Estimated by a model fitted to DFT

When a nearest-neighbor pair of an I_O substitution and Hf at an Al site in alpha-Al2O3 (R-3c) is calculated with ML-estimated HSE06 (remark: shallow levels aren't counted), the transition level above valence band (0/-1) is 7.28 eV. We ran ML-estimated HSE06 on La in place of one Hf atom next to substitutional Sb on the Zr sublattice in Hf0.5Zr0.5O2 in hafnia's polar orthorhombic form, with Hf and Zr in alternate (001) planes (remark: shallow levels aren't counted) and found that its position of the +2/+1 level above the VBM is 0.47 eV. When a nearest-neighbor pair of an O_i interstitial and Cd substituting for Al in wurtzite AlN (P63mc) is calculated with surrogate HSE06 (remark: shallow levels aren't counted), the ε(+1/0) referenced to the valence band edge is 0.44 eV. When one As atom in place of a host Ge atom immediately neighbouring S on the O sublattice in rutile GeO2 (P42/mnm) is calculated with ML-estimated HSE06 (remark: shallow levels aren't counted), the transition level above valence band (+5/+3) is 0.22 eV. When B on C's site next to interstitial Cr in diamond (C) is calculated with ML-estimated HSE06 (remark: shallow levels aren't counted), the position of the 0/-1 level above the VBM is 5.04 eV. We ran ML-estimated HSE06 on a single Sb atom replacing Ga next to the O_N substitutional defect in wurtzite GaN (remark: shallow levels aren't counted) and found that its thermodynamic charge transition level (+3/+2) from the valence band is 2.11 eV. We ran ML-predicted HSE06 on a complex of a single Sc atom replacing W and Cl substituting for S at nearest-neighbour separation in 2H-WS2 (remark: shallow levels aren't counted) and found that its transition level above valence band (0/-1) is 0.18 eV. When Be at a site normally held by Si directly beside a single N atom replacing C in 3C-SiC is calculated with ML-estimated HSE06 (remark: shallow levels aren't counted), the E(0/-1) − E_VBM is 0.6 eV. When a Ti substitutional on Si next to vanadium in an interstitial position in β-silicon nitride is calculated with estimated HSE06 (remark: shallow levels aren't counted), the (0/+1) charge transition level above the VBM is 2.93 eV. When a complex of antimony in place of one zinc atom and selenium replacing an oxygen atom in B4 ZnO is calculated with estimated HSE06 (remark: shallow levels aren't counted), the +2/+1 charge-state transition energy above the VBM is 1.62 eV. When interstitial Cu next to interstitial Li in monoclinic HfO2 is calculated with surrogate HSE06 (remark: shallow levels aren't counted), the ε(+4/+3) − E_V is 0.46 eV. When the Si_Zn-Co_i complex in zinc-blende ZnTe is calculated with ML-predicted HSE06 (remark: shallow levels aren't counted), the +1/-1 level, VBM-referenced is 1.85 eV. We ran surrogate HSE06 on substitutional carbon on the oxygen sublattice paired with substitutional lithium on the magnesium sublattice in MgO (Fm-3m) (remark: shallow levels aren't counted) and found that its position of the 0/-1 level above the VBM is 3.05 eV. When the In_La-C_i pair in rhombohedral LaAlO3 is calculated with ML-estimated HSE06 (remark: shallow levels aren't counted), the E(-1/-2) − E_VBM is 4.16 eV. We ran ML-predicted HSE06 on Re on Zn's site next to Y on In's site in InGaZnO4 (P2/m) (an ordered alloy) (remark: shallow levels aren't counted) and found that its ε(+3/+2) − E_V is 1.68 eV. When Mn substituting for Ga beside a Li_Ga substitution in cubic GaAs is calculated with ML-HSE06 (remark: shallow levels aren't counted), the transition level above valence band (0/-1) is 0.21 eV. When C on B's site next to Sc on B's site in h-BN is calculated with ML-predicted HSE06 (remark: shallow levels aren't counted), the +1/0 thermodynamic level (from VBM) is 3.65 eV. We ran ML-HSE06 on substitutional In on the Si sublattice next to P replacing an O atom in zircon, ZrSiO4 (remark: shallow levels aren't counted) and found that its transition level above valence band (-1/-2) is 3.54 eV. When substitutional S on the O site directly beside the Be_Si substitutional defect in low quartz (SiO2) is calculated with surrogate HSE06 (remark: shallow levels aren't counted), the +1/0 thermodynamic level (from VBM) is 2.3 eV. We ran ML-estimated HSE06 on indium in place of one gallium atom paired with niobium on the gallium site in β-Ga2O3 (remark: shallow levels aren't counted) and found that its transition level above valence band (+1/0) is 3.59 eV. We ran ML-HSE06 on the C_i-Li_i complex in silicon (remark: shallow levels aren't counted) and found that its thermodynamic 0/-1 level above the valence band is 1.05 eV. When Mo substituting for In next to S in place of one O atom in cubic In2O3 is calculated with ML-estimated HSE06 (remark: shallow levels aren't counted), the +3/+2 thermodynamic level (from VBM) is 1.6 eV. When the P_B substitutional defect and F on the As sublattice on neighbouring sites in zinc-blende BAs is calculated with ML-predicted HSE06 (remark: shallow levels aren't counted), the thermodynamic +2/+1 level above the valence band is 0.23 eV. We ran ML-predicted HSE06 on La on Zr's site next to Zn on Zr's site in monoclinic ZrO2 (remark: shallow levels aren't counted) and found that its thermodynamic +1/0 level above the valence band is 0.36 eV.